{"formula": "AsSr2InO6", "sg": "C2/c", "case": "(001) surface, from the bulk band edges", "xc": "ML-HSE06", "IP [eV]": 5.70}
{"formula": "BaSiV2O8", "sg": "#12", "case": "(101) slab, from the bulk band edges", "xc": "ML-HSE06", "IP [eV]": 8.65}
{"formula": "Tl3LaY2S6", "sg": "#4", "case": "(101) slab, from the bulk band edges", "xc": "ML-r2SCAN+rVV10", "IP [eV]": 4.91}
{"formula": "PrVF5", "sg": "#14", "case": "(010) slab, from the bulk band edges", "xc": "ML-r2SCAN+U", "remark": "4f levels left out", "IP [eV]": 4.04}
{"formula": "Ag2Mo2O7", "sg": "P-1", "case": "(100) surface, from the bulk band edges", "xc": "ML-r²SCAN", "IP [eV]": 6.65}
{"formula": "monopotassium arsenate", "sg": "#43", "case": "(110) slab, from the bulk band edges", "xc": "ML-r²SCAN", "IP [eV]": 7.26}
{"formula": "stannite Ag2ZnSiS4", "case": "(101) slab, from the bulk band edges", "xc": "ML-HSE06", "IP [eV]": 6.28}
{"formula": "K2ZnTe2", "sg": "#115", "case": "(112) slab, from the bulk band edges", "xc": "ML-r²SCAN", "IP [eV]": 4.10}
{"formula": "praseodymium orthotantalate", "sg": "#13", "case": "(010) slab, from the bulk band edges", "xc": "ML-HSE06", "remark": "4f levels left out", "IP [eV]": 8.26}
{"formula": "Ag6TeS2", "sg": "#15", "case": "(11-1) slab, from the bulk band edges", "xc": "ML-r2SCAN+rVV10", "IP [eV]": 5.30}
{"formula": "Al3Zn4Ga3Ni2S15", "sg": "#8", "case": "(100) slab, from the bulk band edges", "xc": "ML-r2SCAN+rVV10", "IP [eV]": 5.72}
{"formula": "Ca3Mn2O8", "sg": "#166", "case": "(01-15) slab, from the bulk band edges", "xc": "ML-HSE06", "IP [eV]": 7.19}
{"formula": "cadmium gallium sulfide", "sg": "#12", "case": "(010) slab, from the bulk band edges", "xc": "ML-r²SCAN", "IP [eV]": 6.19}
{"formula": "Ba2Li(PO4)2", "sg": "#12", "case": "(001) slab, from the bulk band edges", "xc": "ML-r²SCAN", "IP [eV]": 6.01}
{"formula": "yttrium digermanate", "sg": "#12", "case": "(001) slab, from the bulk band edges", "xc": "ML-HSE06", "IP [eV]": 8.11}
{"formula": "FeCrO3", "sg": "#155", "case": "(31-42) slab, from the bulk band edges", "xc": "ML-r2SCAN+U", "IP [eV]": 6.08}